Estimates for ideal, clean interfaces

- R-3m MgB9N(0001) on a P63/mmc MoS2(0001) substrate: ML-predicted r2SCAN+rVV10 work of separation (WoS) 0.7 J m-2